ML-r2SCAN+rVV10 shifted to the HSE06 gap predicts that C12H12O7 (P-1) has a long-wavelength limit of the optical refractive index n∞ of 1.7.
ML-r2SCAN+rVV10 shifted to the HSE06 gap predicts that MgZnGaAg2F15 (P-1) has a long-wavelength limit of the optical refractive index n∞ of 1.8.
ML-r2SCAN+U shifted to the HSE06 gap predicts that BaLaNiVO6 (P-1) has a long-wavelength limit of the optical refractive index n∞ of 2.3.
ML-r2SCAN+rVV10 shifted to the HSE06 gap gives C16H16TeN3O4 (P-1) a long-wavelength limit of the optical refractive index n∞ of 1.9.